Approximate values: calculated results with some random noise added.

If approximate HSE06 is used for In$_{0.25}$Ga$_{0.75}$N on (0001) GaN with Sb substitution for N at the interface (2.85×10¹⁴ cm⁻²), the resulting ΔE for solute transfer (bulk GaN → bulk In$_{0.25}$Ga$_{0.75}$N) is -0.5 eV.
Approximate r2SCAN solute partitioning energy from silicon into Si$_{0.75}$Ge$_{0.25}$ for the Si$_{0.75}$Ge$_{0.25}$/Si(110) heterojunction with O incorporated interstitially at the interface (1.19×10¹⁴ cm⁻²) (remark: the alloy is an ordered stand-in): -0.12 eV.
Our approximate HSE06 estimate of the solute partitioning energy from silicon into Si$_{0.75}$Ge$_{0.25}$ for the Si$_{0.75}$Ge$_{0.25}$/Si(110) heterostructure with an interfacial Ge or Si atom replaced by Be (1.19×10¹⁴ cm⁻²) (remark: the alloy is an ordered stand-in) is about -0.3 eV.
The approximate HSE06 prediction for the solute partitioning energy from germanium into Si$_{0.5}$Ge$_{0.5}$ of Te in place of Ge or Si at the interface of Si0.5Ge0.5 on Ge(001) (1.55×10¹⁴ per cm²) (remark: the alloy is an ordered stand-in) is about -0.3 eV.
The entry for the Si$_{0.75}$Ge$_{0.25}$/Si(110) heterostructure with an interfacial Ge or Si atom replaced by B (1.19×10¹⁴ cm⁻²) (remark: the alloy is an ordered stand-in) records the approximate HSE06 solute partitioning energy from silicon into Si$_{0.75}$Ge$_{0.25}$ as -0.26 eV.
In the case of the Si$_{0.5}$Ge$_{0.5}$/Si(001) heterostructure with an interfacial Ge or Si atom replaced by Be (1.69×10¹⁴ cm⁻²) (remark: the alloy is an ordered stand-in), the solute partitioning energy from silicon into Si$_{0.5}$Ge$_{0.5}$ from approximate r2SCAN is -0.7 eV.
In the case of In$_{0.25}$Ga$_{0.75}$N on (0001) GaN with As substitution for N at the interface (2.85×10¹⁴ cm⁻²), the ΔE for solute transfer (bulk GaN → bulk In$_{0.25}$Ga$_{0.75}$N) from approximate r2SCAN is about -0.38 eV.
[approximate r2SCAN] The solute partitioning energy from silicon into Si$_{0.5}$Ge$_{0.5}$ for the Si$_{0.5}$Ge$_{0.5}$/Si(111) heterojunction with Li incorporated interstitially at the interface (1.95×10¹⁴ cm⁻²) (remark: the alloy is an ordered stand-in) is about -0.02 eV.
If approximate HSE06 is used for Al$_{0.25}$Ga$_{0.75}$As on (001) GaAs with Te substitution for As at the interface (1.56×10¹⁴ cm⁻²), the resulting ΔE for solute transfer (bulk GaAs → bulk Al$_{0.25}$Ga$_{0.75}$As) is about 0.06 eV.
Estimated partitioning energy (bulk Ge minus bulk Si$_{0.25}$Ge$_{0.75}$) for Ge on (001)-oriented Si$_{0.25}$Ge$_{0.75}$ with Sb occupying Ge or Si lattice sites at the interface (1.59×10¹⁴ cm⁻²) (remark: the alloy is an ordered stand-in) (approximate HSE06): 0.1 eV.
[approximate HSE06] The ΔE for solute transfer (bulk GaN → bulk In$_{0.25}$Ga$_{0.75}$N) for Fe_Ga or Fe_In at the In$_{0.25}$Ga$_{0.75}$N/GaN(0001) interface (2.85×10¹⁴ cm⁻²) (remark: a nearly equal site gives another shift) is about 0.05 eV.
Checked the approximate r2SCAN solute partitioning energy from silicon into Si$_{0.5}$Ge$_{0.5}$ for the Si$_{0.5}$Ge$_{0.5}$/Si(111) heterostructure with an interfacial Ge or Si atom replaced by B (1.95×10¹⁴ cm⁻²) (remark: the alloy is an ordered stand-in) and got -0.30 eV.
